Surrogate-model predictions (not simulated directly).

| formula | space group | theory | result |
|---|---|---|---|
| RbNp(AsO4)2 | P-3m1 | ML-r2SCAN | hole mass 9.3 m_e |
| La6W3CO19 | C2/m | ML-r2SCAN+rVV10, without spin-orbit coupling, averaged at 300 K, over all directions | mean hole mass 9.0 mₑ |
| Al2TiO5 (aluminium titanate) | Cmcm | ML-r2SCAN | hole mass 1.47 m_e |
| Ge2V2O7 | C2/c | ML-r2SCAN+U+rVV10 | hole mass 11.9 m_e |
| Ba3SrSi2 | Ibam | ML-r2SCAN | hole mass 0.43 m_e |
| LaTlAgGeMoF13 | P312 | ML-r2SCAN | hole mass 20.7 m_e |
| Co2O(CO3)2 | C2 | ML-r2SCAN+U | hole mass 10.1 m_e |
| Ag2MnFe2(NO4)3 | C2/c | ML-r2SCAN+U | hole mass 7.5 m_e |
| RhAsS | P2_13 | ML-r2SCAN | hole mass 0.44 m_e |
| Fr3Ba3Ta2SbS12 | P2_1/m | ML-r2SCAN | hole mass 3.3 m_e |
| LiYSe2 | R-3m | ML-r2SCAN | hole mass 0.79 m_e |
| K2LiAsS4 | P2_1/m | ML-r2SCAN+rVV10 | hole mass 1.50 m_e |
| AcNb3Co4O12 | Im-3 | ML-r2SCAN+U | hole mass 5.2 m_e |
| RaSnN2 | Cmce | ML-r2SCAN | hole mass 1.50 m_e |
| Ra3Ti2MoO9 | C2/m | ML-r2SCAN+U | hole mass 3.11 m_e |
| P22H14Se2 | P-1 | ML-r2SCAN+rVV10 | hole mass 3.00 m_e |